amorphous Si0.41Zr0.35W0.24O2.24 was studied in ML-r2SCAN+rVV10 (remark: a learned potential made the glass), where its modulus of elasticity equals 60 GPa.
Within an ML model of a dielectric-dependent hybrid+SOC, β-In0.25Ga1.75O3/β-Al0.75In0.5Ga0.75O3 on β-Al1.25In0.25Ga0.5O3(−201) (remark: this method failed a lab check) is found to have a valence band offset of β-In0.25Ga1.75O3 with respect to β-Al0.75In0.5Ga0.75O3 of -0.17 eV.
a film of rhombohedral Ge4As2Te7 (0001) on tetragonal AgLaOS (001) was studied in ML-r2SCAN+rVV10 (remark: this method failed a lab check), where its ideal work of separation equals 0.82 J/m2.
Within ML-HSE06 hybrid DFT, SrHo2Te4 (I-4, no. 82) is found to have an enthalpy of formation of -1.66 eV atom⁻¹.
Within ML-r2SCAN meta-GGA, the (120) surface of La10Ni5Sn3Ge2 (Cm) is found to have a γ_surf of 0.90 J/m2.
Within ML-HSE06+SOC, the MgS/In0.1875Al0.0625Ga0.75As heterojunction grown on GaAs(001) (remark: this method failed a lab check) is found to have a conduction band offset of In0.1875Al0.0625Ga0.75As with respect to MgS of -0.66 eV.
Within ML-r2SCAN meta-GGA, Sr3In3Ga8 (Immm) is found to have an intraband plasma frequency of 4.36 eV.
Within ML-r2SCAN meta-GGA, SrPt2Zn9 (I4_1/amd, no. 141) is found to have an intraband plasma frequency of 3.67 eV.
Within ML-r2SCAN+rVV10 on a learned potential's paths, diffusion of interstitial Sr in SrSe (strontium monoselenide) (P6_3mc, no. 186) (ion charge: 2, path: the easiest) is found to have a migration barrier of 0.69 eV.
Within ML-DFT (PBEsol), Ca3MnNb3N8 (R-3m, no. 166) is found to have a predicted energy band gap of 0.00 eV.
Within ML-r2SCAN with HSE06 band edges, Hf5Sn3 on a c-BN (001) substrate (remark: this method failed a lab check) is found to have an n-SBH of 3.03 eV.
BaInGaO4(110) (I-4, no. 82) (from the bulk band edges) was studied in ML-r2SCAN meta-GGA, where its E_vac − E_VBM equals 5.95 eV.
Within ML-r2SCAN meta-GGA, TaTi18Mn2Se3 (P-1, no. 2) is found to have a predicted energy band gap of 0.00 eV.
Within ML-r2SCAN+rVV10, IrTa2O7(100) (P4/mbm, no. 127) is found to have an E_vac − EF of 6.55 eV.
Within ML-r2SCAN meta-GGA, YGe on an α-Ga2O3 (0001) substrate is found to have an interfacial energy γ of -4.91 J/m2.
Within ML-r2SCAN+U+rVV10, LaAu2O4 (C2/c, no. 15) is found to have a predicted energy band gap of 0.82 eV.
Y8Mn4Zn3FeC3Se4 (P4/mmm, no. 123) was studied in ML-r2SCAN meta-GGA, where its predicted energy band gap equals 0.00 eV.
Within ML-r2SCAN and r2SCAN+rVV10, Bi3S5 (P1, no. 1) is found to have a total (electronic + ionic) dielectric constant of 57.2.
Within ML-r2SCAN meta-GGA, the dilute limit of Co doping in Ru (elemental ruthenium) (P6_3/mmc, no. 194) is found to have a solution energy E_sol (elemental solute reference) of 0.57 eV.
Within ML-r2SCAN meta-GGA, amorphous Zr66Zn30Sn4 oxide (remark: a learned potential made the glass) is found to have a total dielectric constant (electronic + ionic) of 21.3.
the GaAs1−xSbx (x = 0.4375)/AlxGa1−xAs (x = 0.8125) heterojunction grown on GaAs(001) was studied in ML-HSE06+SOC (remark: this method failed a lab check), where its conduction band offset of Al0.8125Ga0.1875As with respect to GaAs0.5625Sb0.4375 equals 0.01 eV.
R-3m AgInO2(01-12) on I-42d CuBS2(101) was studied in ML-r2SCAN+rVV10 with HSE06 band edges, where its valence band offset of AgInO2 with respect to CuBS2 equals -0.86 eV.
Within ML-r2SCAN+rVV10, ScTa4S8 (P6_3/mmc, no. 194) is found to have an intraband plasma frequency of 1.93 eV.
Within ML-r2SCAN+rVV10, P4/nbm BaAl2Te4(100) on Fd-3m NdPt2(111), fit 4 (remark: this method failed a lab check) is found to have an ideal work of separation of 1.51 J/m2.
Within an ML model of a dielectric-dependent hybrid+SOC, the SrZrxTi1−xO3 (x = 0.75)/PbZrxSn1−xO3 (x = 0.75) heterojunction grown on KTaO3(001) (remark: this method failed a lab check) is found to have a valence band offset of SrZr0.75Ti0.25O3 with respect to PbZr0.75Sn0.25O3 of -1.00 eV.
The (10-1) surface of CsBiCl4 (P21) was studied in ML-r2SCAN meta-GGA, where its E_vac − E_VBM equals 7.07 eV.
Within ML-r2SCAN meta-GGA, NbNiRuCu (Pmmm, no. 47) is found to have an intraband plasma frequency of 3.32 eV.
the BaxSr1−xTiO3 (x = 0.5)/La0.5Bi0.5Al0.25Lu0.75O3 heterojunction grown on SrHf0.25Ti0.75O3(001) was studied in an ML model of a dielectric-dependent hybrid+SOC (remark: this method failed a lab check), where its valence band offset of Ba0.5Sr0.5TiO3 with respect to La0.5Bi0.5Al0.25Lu0.75O3 equals -0.80 eV.
Within ML-r2SCAN+rVV10, the (111) surface of Na3CdCoO (Cmcm) is found to have a γ_surf of 0.48 J/m2.
Na2AmAtO6 (R-3, no. 148) was studied in ML-r2SCAN meta-GGA, where its average electron effective mass equals 1.82 m_0.
Within ML-r2SCAN with HSE06 band edges, ErSb on an AlSb (001) substrate (remark: this method failed a lab check; 4f levels left out) is found to have an n-SBH of 1.04 eV.
Within ML-HSE06 hybrid DFT, amorphous Si54Mg34Ta12 oxide (remark: a learned potential made the glass) is found to have a predicted Eg including tail states of 5.28 eV.